## PbP2N4 (Pna21), Si on P's site
ML-r2SCAN+rVV10, against HSE06's band edges results
deepest defect level measured from the nearest band edge: 0.6 eV

## Ge1 S2 (Pnnm, no. 58), neutral sulfur vacancy (VS), S-rich growth conditions
ML-DFT-r2SCAN results
unrelaxed formation energy E_f: 2.1 eV